Approximate values from a learned model for known or invented materials.

[ML-r2SCAN] Y3ZrIr8 in R3m: room-temperature resistivity = 94 μΩ·cm
[ML-r2SCAN] AlGaSb2(001) covered by HfSn: interfacial energy σ = 0.52 J/m2